Estimates for ideal, clean interfaces

Fm-3m ZrN(100) on Pmn21 Cu3AsS4(010) by ML-r²SCAN+rVV10 (remark: this method failed a lab check: work of separation) -> work of separation 2.02 J/m²
Ag(100) with an Yb(111) overlayer by ML-r²SCAN+rVV10 -> work of separation 2.06 J/m²
I4/mcm Ni2B(211) on Pm-3m ZrRh3(110) by ML-r²SCAN+rVV10 -> work of separation 4.07 J/m²
Re(0001) deposited on TaN(001) (rock salt structure) by ML-r²SCAN+rVV10 (remark: this method has passed no lab check, and failed one on pairs that react) -> work of separation 3.84 J/m²
Bi2O2Se(112) with a Ge(100) overlayer by ML-r²SCAN+rVV10 -> work of separation 0.9 J/m²
BaO2(001) with a LiPb(11-20) overlayer by ML-r²SCAN+rVV10 (remark: this method failed a lab check: work of separation) -> work of separation 0.56 J/m²
I4/mmm TiAl3(001) on Immm V3B4(001) by ML-r²SCAN+rVV10 -> work of separation 4.13 J/m²
Na(110) deposited on LiGaO2(100) (β-NaFeO2 type) by ML-r²SCAN+rVV10 (remark: this method failed a lab check: a work of adhesion's change between two substrates) -> work of separation 1.47 J/m²
SnO(001) with a MgTe(11-20) overlayer by ML-r²SCAN+rVV10 -> work of separation 0.22 J/m²
Mo(110) on LaPO4(001) (monazite structure) by ML-r²SCAN+rVV10 (remark: this method failed a lab check: a work of adhesion's change between two substrates) -> work of separation 1.1 J/m²
KBr(100) with a TaAs(001) overlayer by ML-r²SCAN+rVV10 (remark: this method failed a lab check: work of separation) -> work of separation 0.26 J/m²
Pa-3 CuS2(110) on Pbcn W2C(010) by ML-r²SCAN+rVV10 -> work of separation 3.36 J/m²
Ag2BaS2(0001) with an InTe(110) overlayer by ML-r²SCAN+rVV10 (remark: this method failed a lab check: work of separation) -> work of separation 0.65 J/m²
PtCoO2(01-12) with a Nb6C5(11-1) overlayer by ML-r²SCAN+rVV10 -> work of separation 3.12 J/m²
NaAlF4(010) with a HfMo2(110) overlayer by ML-r²SCAN+rVV10 (remark: this method failed a lab check: work of separation) -> work of separation 0.6 J/m²
Fm-3m Co(110) on Pnma ThSe2(101) by ML-r²SCAN+rVV10 (remark: this method failed a lab check: work of separation) -> work of separation 1.98 J/m²
Rh(001) deposited on Ta2O5(111) (B-type pentoxide type) by ML-r²SCAN+rVV10 (remark: this method failed a lab check: a work of adhesion's change between two substrates) -> work of separation 1.4 J/m²
BiCuS2(001) with a NdSe(100) overlayer by ML-r²SCAN+rVV10 (remark: this method failed a lab check: work of separation) -> work of separation 1.38 J/m²
CeO2(110) with a Nb3Sn(100) overlayer by ML-r²SCAN+rVV10 (remark: this method failed a lab check: work of separation) -> work of separation 2.16 J/m²
Fm-3m NdTe(100) on Cmcm HfSi2(010) by ML-r²SCAN+rVV10 -> work of separation 1.88 J/m²
Fm-3m LuS(100) on P21/c La2Si2O7(011) by ML-r²SCAN+rVV10 (remark: this method failed a lab check: work of separation) -> work of separation 1.2 J/m²
P6/mmm SrPd5(0001) on P-3m1 Co2AlSi2(11-20) by ML-r²SCAN+rVV10 -> work of separation 3.73 J/m²
Os(0001) deposited on Nb2O5(100) (B-type pentoxide type) by ML-r²SCAN+rVV10 (remark: this method failed a lab check: a work of adhesion's change between two substrates) -> work of separation 1.54 J/m²
GaSb(111)B with an AuSn(0001) overlayer by ML-r²SCAN+rVV10 (remark: this method failed a lab check: work of separation) -> work of separation 1.77 J/m²
I4/m Nb4N5(001) on P4/nmm AcOBr(001) by ML-r²SCAN+rVV10 (remark: this method failed a lab check: work of separation) -> work of separation 0.39 J/m²
Ga4GeO8(20-1) with a RbLaSe2(0001) overlayer by ML-r²SCAN+rVV10 -> work of separation 0.49 J/m²
Zr5Si3(10-10) with a tetragonal MoO2(100) overlayer by ML-r²SCAN+rVV10 -> work of separation 3.05 J/m²
Mg2Sn(111) with a V2AlC(0001) overlayer by ML-r²SCAN+rVV10 (remark: this method failed a lab check: work of separation) -> work of separation 2.51 J/m²
SnF3(100) with a BeO2H2(011) overlayer by ML-r²SCAN+rVV10 -> work of separation 0.64 J/m²
Cmcm CaTi2O4(001) on Pm-3m TbHg(111) by ML-r²SCAN+rVV10 -> work of separation 2.06 J/m²
BiGaO3(010) with a SrAg5(11-21) overlayer by ML-r²SCAN+rVV10 (remark: this method failed a lab check: work of separation) -> work of separation 1.13 J/m²
Sb(0001) on NbN(110) (rock salt structure) by ML-r²SCAN+rVV10 (remark: this method has passed no lab check, and failed one on pairs that react) -> work of separation 1.35 J/m²